Surrogate-model predictions

P63/mmc Os(0001) on Fd-3m LaRu2(111) | ML-predicted r2SCAN+rVV10 | work of separation: 3.54 J/m²
Pt2Si(101)/Co2MnSi(111) | ML-predicted r2SCAN+rVV10 | work of separation: 4.42 J/m²
Rh(111)/B-terminated Mo2B(001) | ML-predicted r2SCAN+rVV10 (remark: this method has passed no lab check, and failed one on pairs that react) | work of separation: 5 J/m²
WSi2(110)/Ag3Sn(100) | ML-predicted r2SCAN+rVV10 | work of separation: 2.14 J/m²
Zr2InN(0001)/SiS2(010) | ML-predicted r2SCAN+rVV10 (remark: this method failed a lab check: work of separation) | work of separation: 2.25 J/m²
LaSe(100)/Li2PdO2(001) | ML-predicted r2SCAN+rVV10 (remark: this method failed a lab check: work of separation) | work of separation: 0.98 J/m²
NbB(010)/IrO2(100) | ML-predicted r2SCAN+rVV10 | work of separation: 5.46 J/m²
Au(100)/ZnTe(100) | ML-predicted r2SCAN+rVV10 (remark: this method failed a lab check: work of separation) | work of separation: 1.07 J/m²
P63/mmc TaS2(0001) on Pnma PrScO3(001) | ML-predicted r2SCAN+rVV10 (remark: this method failed a lab check: work of separation) | work of separation: 0.97 J/m²
Zr5Si3(10-10)/Co2MnGe(110) | ML-predicted r2SCAN+rVV10 | work of separation: 3.93 J/m²
Sm2O2S(0001)/RbErO2(0001) | ML-predicted r2SCAN+rVV10 | work of separation: 0.11 J/m²
Pt2Ge3(100)/Li2CeP2(0001) | ML-predicted r2SCAN+rVV10 (remark: this method failed a lab check: work of separation) | work of separation: 1.58 J/m²
R-3m SrCN2(01-12) on Fm-3m BaF2(110) | ML-predicted r2SCAN+rVV10 | work of separation: 0.58 J/m²
I-43d Y2C3(110) on P-6m2 LiPd(0001) | ML-predicted r2SCAN+rVV10 | work of separation: 2.7 J/m²
P-6m2 WC(10-10) on P4/nmm LaOCl(001) | ML-predicted r2SCAN+rVV10 (remark: this method failed a lab check: work of separation) | work of separation: 0.28 J/m²
Fe3O4(100)/HfO2(010) [Pbca] | ML-predicted r2SCAN+rVV10 (remark: this method failed a lab check: work of separation) | work of separation: 1.62 J/m²